Compound, Space group, Method, Quasi-static Q_LSPR (−ε_1/ε_2) at 633 nm
monoclinic Y₆Sc₁₂Ga₃Ag₉Au₁₀, "C2/m, #12", ML-r2SCAN, 0.21
tetragonal YMg₂In₅Pd₈Pt₂, "P4̄m2, #115", ML-r2SCAN, 0.55
Ag6Li5In, Immm, ML-r2SCAN, 4.68
tetragonal Pt₃Sn₅Ge, "I4̄m2, #119", ML-r2SCAN, 0.11
orthorhombic HgSbSe, "Cmme, #67", ML-r2SCAN+rVV10, 0.06
ScPd6Sn5, Cmmm, ML-r2SCAN, 0.51
tetragonal Ca₃Fe₂Mg, "P4/mmm, #123", ML-r2SCAN, 0.60
hexagonal Mg₅Pt₃, "P6/mmm, #191", ML-r2SCAN, 0.74
monoclinic Hf₃Rh₄As₂, "C2/m, #12", ML-r2SCAN, 0.00
cubic LiSr, "Fd3̄m, #227", ML-r2SCAN, 4.00
monoclinic NiRhPd₂, "Cm, #8", ML-r2SCAN, 0.75
La3YRe8Si4, R-3m, ML-r2SCAN, 0.01
orthorhombic LaCuZn₁₄, "Amm2, #38", ML-r2SCAN, 0.50
Ca2Mg3Ni2, C2/m, ML-r2SCAN, 0.58
orthorhombic Pt₄SiB, "Imm2, #44", ML-r2SCAN, 0.07
rhombohedral Nd₆Se₃N₂, "R3̄m, #166", ML-r2SCAN+rVV10, 0.43
cubic Sc₂₄Mn₂Ir₄Os₃Pt₆, "I4̄3m, #217", ML-r2SCAN, 0.03
trigonal Mn₂Ga₁₀Cu₅, "P3̄m1, #164", ML-r2SCAN, 0.19
tetragonal ScMgGa, "P4/nmm, #129", ML-r2SCAN, 0.16
tetragonal Pr₉Mg₃Al₂Fe₈, "I4/mmm, #139", ML-r2SCAN, 0.10
orthorhombic CdIn₆, "Cmcm, #63", ML-r2SCAN, 2.19
tetragonal Mg₂TiRh₄Sn, "P4/mmm, #123", ML-r2SCAN, 0.00
orthorhombic AlTi₃Ge₂, "Pmc2₁, #26", ML-r2SCAN, 0.00
Y10Cu15Pt12Au18, C2/m, ML-r2SCAN, 0.25
orthorhombic ThSi₂S, "Cmcm, #63", ML-r2SCAN+rVV10, 0.00
orthorhombic Fe₃Si₁₁Mo₅Au₃, "Aem2, #39", ML-r2SCAN, 0.00
tetragonal LaPd₄Se₂, "P4₂/mnm, #136", ML-r2SCAN, 0.02
tetragonal SrIn₄Al₃, "P4/mmm, #123", ML-r2SCAN, 0.24
orthorhombic Sr₇Ca₇Ag₉, "Pma2, #28", ML-r2SCAN, 1.47
orthorhombic LaTiAl₄, "Cmcm, #63", ML-r2SCAN, 0.05
monoclinic PtBiAs₂, "C2/m, #12", ML-r2SCAN, 0.08
SrLa2Au3, P4/mmm, ML-r2SCAN, 0.74